Machine-learning estimates, not calculations

ML-estimated hybrid DFT (HSE06) gives the Mo$_{Hf}$–Cr$_{i}$ pair in hafnium(IV) oxide [Pca2$_1$] a pair binding energy (Mo$_{Hf}^{+}$ + Cr$_{i}^{+}$ ⇌ (Mo$_{Hf}$-Cr$_{i}$)$^{2+}$, positive if bound) of 0.58 eV. ML-hybrid DFT (HSE06) gives As on Ga's site next to interstitial F in wurtzite GaN [P63mc] a pair binding energy (neutral defects, positive if bound) of 2.55 eV. ML-estimated hybrid DFT (HSE06) gives the B$_{C}$–Fe$_{Si}$ pair in 4H-carborundum a pair binding energy (neutral defects, positive if bound) of 1.33 eV.